Surrogate-model predictions

crystal  method  remark  result
Pnma NiGe(001)/Pm-3n V3Si(100)  ML-predicted r2SCAN+rVV10  -  work of separation per unit area 3.57 J/m^2
Fe(110) on VB(111) (CrB structure)  ML-predicted r2SCAN+rVV10  this method has passed no lab check, and failed one on pairs that react  interface separation energy 5.09 J/m^2
P4/mmm NbIr(101)/P-3m1 Ta2C(01-11)  ML-predicted r2SCAN+rVV10  -  work of separation per unit area 4.35 J/m^2
R-3m KHoS2(10-14) on C2/m BaBiO3(111)  ML-predicted r2SCAN+rVV10  -  work of separation per unit area 0.98 J/m^2
R-3m B13C2(0001) on Fd-3m MgCu2(111)  ML-predicted r2SCAN+rVV10  -  work of separation per unit area 3.32 J/m^2
R-3m NaRhO2(10-14) on P4/nmm LaCuOSe(102)  ML-predicted r2SCAN+rVV10  -  work of separation per unit area 1.03 J/m^2
P63/mmc Ru(10-10) on Fm-3m GdSb(100)  ML-predicted r2SCAN+rVV10  -  work of separation per unit area 3.25 J/m^2
Fm-3m CoSi2(110)/I-42d CaGeN2(001)  ML-predicted r2SCAN+rVV10  this method failed a lab check: work of separation  work of separation per unit area 2.51 J/m^2
Pm-3m BaNbO3(100)/F-43m CdS(110)  ML-predicted r2SCAN+rVV10  this method failed a lab check: work of separation  work of separation per unit area 0.97 J/m^2
Fm-3m Cs2SnCl6(111)/P42/nmc ZrO2(101)  ML-predicted r2SCAN+rVV10  -  work of separation per unit area 0.39 J/m^2
P42/mnm MgH2(110)/I-42d CuAlTe2(001)  ML-predicted r2SCAN+rVV10  -  work of separation per unit area 0.64 J/m^2
Pm-3n V3Sb(110)/Fm-3m ZrN(100)  ML-predicted r2SCAN+rVV10  -  work of separation per unit area 3.95 J/m^2
P63/mcm Zr5Al3C(0001)/Immm Sr2PdO3(001)  ML-predicted r2SCAN+rVV10  this method failed a lab check: work of separation  work of separation per unit area 1.84 J/m^2
F-43m SiGe(110)/Pm-3m KMgH3(110)  ML-predicted r2SCAN+rVV10  -  work of separation per unit area 1.61 J/m^2
R-3m LaCuO2(01-12)/R-3m Ba3Nb2O8(01-12)  ML-predicted r2SCAN+rVV10  -  work of separation per unit area 1.13 J/m^2
P6/mmm HfB2(0001)/P-62m NaO(0001)  ML-predicted r2SCAN+rVV10  this method failed a lab check: work of separation  work of separation per unit area 3.03 J/m^2